These calculated values have been blurred a little, so none is exact

## BN (P63/mmc), antimony migration by the interstitial mechanism, hexagonal, charge +1, unpaired electrons: 2
approximate r2SCAN results
activation energy for migration (within the (0 0 1) plane): 0.06 eV

## BeO (P63mc), Be-site Sc with an adjacent Be vacancy with charge -1, wurtzite
approximate r2SCAN results
migration barrier (within the (0 0 1) plane): 2.72 eV

## HfO2 (Pca21), N_O + V_O complex in charge state -1, polar orthorhombic
approximate HSE06 results
remark: The program warned of excitonic_instability at the lowest form or on the highest hop, so an electronic state may not be the lowest; At the highest saddle the closed shell isn't the lowest electronic state; If the spin changes on the way, to 2 unpaired electrons, the barrier in HSE06 could be as low as 3.03 eV
diffusion barrier (along [0 0 1]): 3.23 eV

## rutile GeO2, diffusing Sb interstitials in charge state +5
approximate HSE06 results
migration energy (along [0 1 0]): 2.83 eV

## GaAs (F-43m), Mg migration by the interstitial mechanism, zinc-blende, charge +2
approximate r2SCAN results
rate-limiting migration barrier (in all three dimensions): 0.85 eV

## Si2N2O, Cr on interstitial sites [+2], orthorhombic, unpaired electrons: 4
approximate HSE06 results
energy barrier for diffusion (excluding formation) (along [0 0 1]): 0.21 eV

## Si (Fd-3m), As migration by the interstitial mechanism, diamond-cubic, charge -1
approximate r2SCAN results
migration enthalpy (in all three dimensions): 0.52 eV

## MgO, C interstitial in the +4 charge state, rock-salt
approximate r2SCAN results
migration energy (in all three dimensions): 2.67 eV

## InP (F-43m), Na_i^+1, zinc-blende
approximate r2SCAN results
kinetic barrier to long-range diffusion (in all three dimensions): 0.72 eV

## GaP (F-43m), interstitial As atoms in the +1 charge state, zinc-blende
approximate r2SCAN results
migration enthalpy (in all three dimensions): 0.91 eV

## TiO2 (P42/mnm), He_int carrying total charge 0, rutile
approximate HSE06 results
activation energy for migration (along [0 0 1]): 0.13 eV

## La2O3 (P-3m1), migration of interstitial boron, hexagonal, charge -1, unpaired electrons: 2
approximate r2SCAN results
remark: If the spin changes on the way, to 0 unpaired electrons, the barrier in r2SCAN could be as low as 1.32 eV; If the spin changes on the way, to 0 unpaired electrons, the barrier in HSE06 could be as low as 1.39 eV
activation energy for migration (within the (0 0 1) plane): 1.35 eV

## AlAs, +1 state of substitutional Sb on the As sublattice diffusing with a As vacancy, zinc-blende
approximate HSE06 results
remark: The lowest form's or the saddle's largest moves, in the smaller cell and then in HSE06, add up to over 0.8 Å, so HSE06's value is less sure
migration enthalpy (in all three dimensions): 3.04 eV

## ZnS, Ni in interstitial configuration in the +1 charge state, zinc-blende, unpaired electrons: 1
approximate r2SCAN results
remark: The lowest form's or the saddle's largest moves, in the smaller cell and then in HSE06, add up to over 0.8 Å, so HSE06's value is less sure
migration energy (in all three dimensions): 0.38 eV

## litharge-type SnO, diffusing Zn interstitials with charge +2
approximate r2SCAN results
kinetic barrier to long-range diffusion (within the (0 0 1) plane): 0.79 eV

## Sc2O3, +1 state of diffusing Na interstitials, bixbyite
approximate r2SCAN results
migration barrier (in all three dimensions): 1.24 eV

## ZrSiO4 (I41/amd), H atom at an interstitial site [+1], zircon-type
approximate HSE06 results
long-range migration barrier (along [0 0 1]): 0.13 eV

## C, S_C–V_C pair [0], diamond-cubic
approximate r2SCAN results
remark: The program warned of excitonic_instability at the lowest form or on the highest hop, so an electronic state may not be the lowest
diffusion barrier (in all three dimensions): 8.07 eV

## Ga2O3 (C2/m), zirconium migration by the interstitial mechanism, β-phase, charge +4
approximate HSE06 results
remark: In r2SCAN a form with the displaced host atom further from the guest, or the host further rearranged, lies up to 0.2 eV below the lowest compact form
migration energy (along [0 1 0]): 1.73 eV

## ZnSe, Sb_i [+3], zinc-blende
approximate r2SCAN results
kinetic barrier to long-range diffusion (in all three dimensions): 0.39 eV

## TiSi2 (Fddd), interstitial B diffusion, C54
approximate r2SCAN results
migration barrier (along [1 1 0]): 1.22 eV

## ZrO2 (P21/c), diffusing Sb interstitials in the -1 charge state, monoclinic
approximate HSE06 results
diffusion barrier (within the (1 0 0) plane): 1.7 eV

## Al2O3 (R-3c), F_O-V_O pair in the +1 charge state, corundum
approximate r2SCAN results
remark: At the highest saddle the closed shell isn't the lowest electronic state
migration barrier (in all three dimensions): 4.81 eV

## bulk 2H-MoS2, S-site Se with an adjacent S vacancy in charge state 0
approximate r2SCAN results
remark: At the highest saddle the closed shell isn't the lowest electronic state; If the spin changes on the way, to 2 unpaired electrons, the barrier in r2SCAN could be as low as 2.49 eV; If the spin changes on the way, to 2 unpaired electrons, the barrier in HSE06 could be as low as 2.41 eV
hopping barrier for long-range diffusion (within the (0 0 1) plane): 2.82 eV

## Y3Al5O12 (Ia-3d), Sn migration by the interstitial mechanism, garnet, charge +4
approximate HSE06 results
remark: r2SCAN's barrier changed by -0.30 eV from the smaller supercell to the larger, so it may not be converged in the cell's size; In r2SCAN a form with the displaced host atom further from the guest, or the host further rearranged, lies up to 0.2 eV below the lowest compact form
migration barrier (in all three dimensions): 2.09 eV

## CdTe (F-43m), As(i)(+1), zinc-blende
approximate HSE06 results
migration barrier (in all three dimensions): 0.27 eV

## Si3N4 (P63/m), P hopping via vacancies, β-phase, on N's site, paired with a vacancy of N, charge +1
approximate HSE06 results
remark: At the highest saddle the closed shell isn't the lowest electronic state
migration enthalpy (along [0 0 1]): 4.83 eV

## In2O3, Co atom at an interstitial site with charge +2, bixbyite, unpaired electrons: 3
approximate r2SCAN results
migration barrier (in all three dimensions): 0.94 eV

## LaAlO3, N(i)(-1), rhombohedral
approximate r2SCAN results
activation energy for migration (in all three dimensions): 1.55 eV

## InGaAs2 (P-4m2), interstitial Pt atoms in charge state +1, ordered zinc-blende, unpaired electrons: 1
approximate r2SCAN results
remark: The search reached its limit of time before it had tried every likely hop, so a lower path is likelier than usual
migration energy (at least along [1 -1 0]): 1.18 eV